# Properties predicted by machine learning

Calculations on MnMo11N6 (Cm) with ML-DFT (r2SCAN) yield an E_f of -0.4 eV atom⁻¹.

Calculations on BaNdFeO4 (P4/nmm) with ML-DFT (r2SCAN) (remark: without LO-TO splitting) yield a highest phonon wavenumber at q = 0 (without LO–TO splitting) of 654 cm⁻¹.

Calculations on an In24Al7BiP32(100) slab (P-43m) (from the bulk band edges) with ML-DFT (r2SCAN) yield an IP of 4.8 eV.

With ML-r2SCAN with HSE06 band edges, we obtain for O on P's site in CeFe4P12 (Im-3) (remark: further charges may be stable) a charge-state transition level (+1/0) referenced to the VBM of 0.5 eV.

Calculations on Mn3Cr7In2Si8Pt20 (F-43m) with ML-DFT (r2SCAN) yield a shear modulus μ of 63 GPa.

Calculations on amorphous Ge34Sb23Se43 with ML-r2SCAN+rVV10 (remark: a learned potential made the glass) yield a formation energy per atom (E_form) of -0.1 eV atom⁻¹.

Calculations on a ZnGeP2(010) slab (Pna21) with ML-DFT (r2SCAN) yield an IP of 5.5 eV.

Calculations on La2Sn5 on BP(001) with ML-DFT (r2SCAN) yield a specific interfacial energy of 0.5 J m-2.

With ML-DFT (r2SCAN), we obtain for La5Au2Sn (I4/mcm) a free-carrier plasma frequency of 2.1 eV.

With ML-DFT (r2SCAN), we obtain for an IrPd(110) slab (Pm-3m) an E_ads(F) from r2SCAN of 0.0 eV.

With ML-r2SCAN+rVV10, we obtain for K2Mg3Zn3GeP10 (C222) a m_h* of 0.8 m0.

With ML-r2SCAN+rVV10 with HSE06 band edges, we obtain for monolayer PdSe2 supported on PdBi2 (remark: this method failed a lab check) a barrier height Φ_Bn of 0.6 eV.

With ML-DFT (r2SCAN), we obtain for YSb3Se6 (P21/c) a predicted VBM–CBM gap of 1.2 eV.

Calculations on Tb3Ta2TiC6 (R-3m) with ML-DFT (PBEsol) yield a shear modulus μ of 140 GPa.

With ML-DFT (r2SCAN), we obtain for HgZn2AsBr3 (Pmm2) a high-frequency dielectric constant ε_∞ (r2SCAN) of 5.0.

With ML-r2SCAN+rVV10 with HSE06 band edges, we obtain for monolayer GeSe supported on NiAl(110) (remark: this method failed a lab check) a barrier height Φ_Bn of 1.0 eV.

With ML-DFT (r2SCAN), we obtain for CaY2Si4Al2 (C2/m) an E_f of -0.6 eV atom⁻¹.

With ML-DD-r2SCANH with spin-orbit coupling, we obtain for Ge4Nb2O9 (P-3c1) a predicted VBM–CBM gap of 2.8 eV.

With ML-r2SCAN+rVV10, we obtain for amorphous Si0.35Sb0.33S0.18Ga0.14 (remark: a learned potential made the glass) an elastic modulus (E) of 54 GPa.

With ML-r2SCAN+U and HSE06, we obtain for Na2ZnF4 (P21/c) a low-frequency dielectric constant of 7.

Calculations on Ga migration by the vacancy mechanism in GaVO4 (Cmcm) (charge: 3, path: the easiest) with ML-HSE06 on a learned potential's paths yield a barrier height for migration of 1.8 eV.

With ML-r2SCAN+rVV10 with HSE06 band edges, we obtain for the Pd4Se(100)/KBrO3(11-20) contact (remark: this method failed a lab check) a barrier height Φ_Bn of 1.6 eV.

With an ML model of the study of adsorption in HSE06+D4 (starting from r2SCAN's structures), we obtain for the (310) surface of HfTi4N5 (I4/m) an energy of adsorption of oxygen from D4-corrected HSE06 of -0.8 eV.

Calculations on ordered Rb2Te0.8Se0.2 (I4/m) with ML-r2SCAN+rVV10 yield an electron effective mass of 0.3 m0.